Predictions of a model fitted to DFT for real and hypothetical materials (not calculations):

[ML-r2SCAN] Sr2Nb3In3O14 (space group P-1): high-frequency dielectric constant = 4.36
[ML-HSEsol] orthorhombic Al2Ca3P4 (space group #62) (remark: without LO-TO splitting): highest optical phonon frequency at Γ = 455 cm^-1
[ML-r2SCAN+U] Y3TiO6 (space group Pm): me* = 3.4 mₑ
[ML-r2SCAN] monoclinic Na2Cu(SO4)2·2H2O(010) surface (space group #14), from the bulk band edges: E_vac − E_VBM = 6.62 eV
[ML-r2SCAN+rVV10] monoclinic La4Si2SbO8Cl (space group #4): rigidity modulus = 44.2 GPa
[ML-HSE06] tetragonal Zr5ThGe2O16(111) surface (space group #111), from the bulk band edges: E_vac − E_VBM = 8.05 eV
[ML-r2SCAN] rhombohedral ordered Hf2.5Zr2.5PS4(02-21) surface (space group #160): γ_surf = 1.26 J m-2
[ML-r2SCAN+rVV10] bilayer Na2Pd(OH)6 (remark: this method failed a lab check): work of separation W_sep = 0.602 J m-2
[ML-HSE06] amorphous Si42Sr39Al19 oxide (remark: a learned potential made the glass): predicted band gap Eg including band-tail states = 5.31 eV
[ML-r2SCAN+rVV10 with HSE06 band edges] Pbcn FeAl3Si2(001) on Pm-3m Na3OCl(110) (remark: this method failed a lab check): barrier height ΦBn = 0.28 eV
[ML-r2SCAN and r2SCAN+rVV10] tetragonal Sc10Se19 (space group #86): static dielectric constant κ = 30.7
[an ML model of a learned potential] amorphous Al31Ba29S21Ta19 oxide: specific mass = 4.61 g/cm^3
[ML-r2SCAN] Os3In deposited on a-Al2O3 (remark: a learned potential made the glass; this method failed a lab check): effective work function of the metal on the dielectric = 4.24 eV
[ML-r2SCAN+rVV10] monoclinic In3Zn5K2Cl15 (space group #8): me* = 1.24 mₑ
[ML-r2SCAN+rVV10 with HSE06 band edges] Hf3Si2(100) (P4/mbm) on a BaF2(111) (Fm-3m) substrate (remark: this method failed a lab check): barrier height ΦBn = 1.67 eV
[ML-r2SCAN with HSE06 band edges] tetragonal Ga2SiSe (space group #122), point defect Si_Se (remark: further charges may be stable): (0/1-) level relative to the valence band maximum = 0.17 eV